Surrogate-model predictions

When a Ta2B (101)/BP (100) stack is calculated with ML-predicted r2SCAN+rVV10 (remark: this method failed a lab check: work of separation), the W_sep is 4.6 J/m^2. When a GaAs (100)/SrSnO3 (101) stack is calculated with ML-predicted r2SCAN+rVV10, the W_sep is 1.5 J/m^2. We ran ML-predicted r2SCAN+rVV10 on P42/mnm MgH2(110) on Cmcm TlI(010) and found that its W_sep is 0.3 J/m^2. When a Tm (0001)/YAg (111) stack is calculated with ML-predicted r2SCAN+rVV10, the W_sep is 2.5 J/m^2.